Estimates for ideal, clean interfaces

L12 VRh₃(110)/C-type Lu₂O₃(110) interface | estimated r2SCAN+rVV10 (remark: this method failed a lab check: work of separation) | separation work 2.64 J m-2
Pm-3m BaSnO3(100) on P-3m1 CaMg2N2(0001) | estimated r2SCAN+rVV10 | separation work 2.27 J m-2
cubic Laves phase YNi₂(100)/monoclinic HfZrO₄(001) [ferroelectric hafnia (100)] interface | estimated r2SCAN+rVV10 (remark: this method failed a lab check: work of separation) | separation work 2.47 J m-2
orthorhombic Ir₂Si(001)/B2 ThTe(110) interface | estimated r2SCAN+rVV10 | separation work 3.64 J m-2
trigonal MgBe₂N₂(0001)/hexagonal ScAl₃C₃(0001) interface | estimated r2SCAN+rVV10 | separation work 0.89 J m-2
Ca(111) on O-terminated PdCoO₂(0001) (delafossite structure) | estimated r2SCAN+rVV10 (remark: this method has passed no lab check, and failed one on pairs that react) | ideal work of separation (W_sep) 5.27 J m-2
Cmcm Fe3Al2Si4(021) on Pm-3m ScPt(110) | estimated r2SCAN+rVV10 | separation work 2.89 J m-2
NaCl-type NdTe(100)/hexagonal GaS(0001) interface | estimated r2SCAN+rVV10 (remark: this method failed a lab check: work of separation) | separation work 0.4 J m-2
hexagonal Ti₃Se₄(101̄0)/hexagonal NiAs(101̄0) interface | estimated r2SCAN+rVV10 | separation work 1.49 J m-2
I4/mmm Ca4As2O(101) on P4/mmm K2PdCl4(100) | estimated r2SCAN+rVV10 | separation work 0.72 J m-2
monoclinic MoO₂(100)/β-Co(110) interface | estimated r2SCAN+rVV10 | separation work 2.09 J m-2
α-Ti₃AlC₂(0001)/hcp Er(101̄1) interface | estimated r2SCAN+rVV10 | separation work 3.18 J m-2